A fitted model's guesses for real and hypothetical materials

OsB2(110) covered by Ni(111) by ML-r2SCAN+rVV10 (remark: this method failed a lab check) → W_sep 4.3 J/m^2
Fe(110) on TaN(110) (rock salt structure) by ML-r2SCAN+rVV10 (remark: this method failed a lab check) → W_sep 4.2 J/m^2
SrSnO3(001) covered by Ca(111) by ML-r2SCAN+rVV10 (remark: this method failed a lab check) → W_sep 3.0 J/m^2
Al2SiO5(101) covered by Tl(0001) by ML-r2SCAN+rVV10 (remark: this method failed a lab check) → W_sep 0.4 J/m^2
Co(0001) on SrO-ended SrTiO3(001) (cubic perovskite structure) by ML-r2SCAN+rVV10 (remark: this method failed a lab check) → W_sep 1.0 J/m^2
Ru-terminated RuSi(111) covered by Pb(111) by ML-r2SCAN+rVV10 (remark: this method failed a lab check) → W_sep 1.7 J/m^2
SrF2(111) covered by CuAu(101) by ML-r2SCAN+rVV10 (remark: this method failed a lab check) → W_sep 0.5 J/m^2
anatase-type TiO2(001) covered by La(111) by ML-r2SCAN+rVV10 (remark: this method failed a lab check) → W_sep 2.5 J/m^2
CoSi2(111) covered by V(110) by ML-r2SCAN+rVV10 (remark: this method failed a lab check) → W_sep 4.7 J/m^2
WB(110) covered by RuAl(110) by ML-r2SCAN+rVV10 (remark: this method failed a lab check) → W_sep 4.2 J/m^2
Pd-terminated PdCoO2(0001) covered by Sb(0001) by ML-r2SCAN+rVV10 (remark: this method failed a lab check) → W_sep 2.7 J/m^2
NbN(001) covered by Ru(0001) by ML-r2SCAN+rVV10 (remark: this method failed a lab check) → W_sep 3.4 J/m^2
K-terminated KMgF3(001) covered by Rh(001) by ML-r2SCAN+rVV10 (remark: this method failed a lab check) → W_sep 0.4 J/m^2
Ta3N5(110) covered by Ba(110) by ML-r2SCAN+rVV10 (remark: this method failed a lab check) → W_sep 1.6 J/m^2
Al-terminated Ti2AlC(0001) covered by Al(001) by ML-r2SCAN+rVV10 (remark: this method failed a lab check) → W_sep 2.2 J/m^2
Nb-terminated NbB2(0001) covered by NiAl(110) by ML-r2SCAN+rVV10 (remark: this method failed a lab check) → W_sep 4.4 J/m^2
AlF3(11−20) covered by K(110) by ML-r2SCAN+rVV10 (remark: this method failed a lab check) → W_sep 0.5 J/m^2
BaO-terminated BaZrO3(001) covered by RuAl(110) by ML-r2SCAN+rVV10 (remark: this method failed a lab check) → W_sep 0.9 J/m^2
ZnO(11−20) covered by Mo(110) by ML-r2SCAN+rVV10 (remark: this method failed a lab check) → W_sep 2.3 J/m^2
W(110) on C(0001) (graphite structure) by ML-r2SCAN+rVV10 (remark: this method failed a lab check) → W_sep 0.8 J/m^2
Pb(111) on Nb2C(0001) (anti-CdI2 structure) by ML-r2SCAN+rVV10 (remark: this method failed a lab check) → W_sep 2.7 J/m^2
Pd2Si(10−11) covered by Co(0001) by ML-r2SCAN+rVV10 (remark: this method failed a lab check) → W_sep 3.1 J/m^2
Ni(111) on N-ended Ta2N(11−21) (ε-Fe2N structure) by ML-r2SCAN+rVV10 (remark: this method failed a lab check) → W_sep 3.1 J/m^2
Pt2Si(100) covered by Y(0001) by ML-r2SCAN+rVV10 (remark: this method failed a lab check) → W_sep 4.0 J/m^2
Ta-terminated tungsten carbide-type TaN(0001) covered by Al3Sc(111) by ML-r2SCAN+rVV10 (remark: this method failed a lab check) → W_sep 4.3 J/m^2
Ni(001) on LaOBr(001) (matlockite structure) by ML-r2SCAN+rVV10 (remark: this method failed a lab check) → W_sep 0.7 J/m^2
TiN(110) covered by Ag(111) by ML-r2SCAN+rVV10 (remark: this method failed a lab check) → W_sep 2.0 J/m^2
WSi2(110) covered by Pt(111) by ML-r2SCAN+rVV10 (remark: this method failed a lab check) → W_sep 4.8 J/m^2
YF3(111) covered by Tl(0001) by ML-r2SCAN+rVV10 (remark: this method failed a lab check) → W_sep 0.3 J/m^2
MoSi-terminated Mo3Si(001) covered by Re(0001) by ML-r2SCAN+rVV10 (remark: this method failed a lab check) → W_sep 4.6 J/m^2
V2O5(001) covered by Tl(0001) by ML-r2SCAN+rVV10 (remark: this method failed a lab check) → W_sep 0.8 J/m^2
Ru(0001) on MoSi2(001) (molybdenum disilicide structure) by ML-r2SCAN+rVV10 (remark: this method failed a lab check) → W_sep 4.9 J/m^2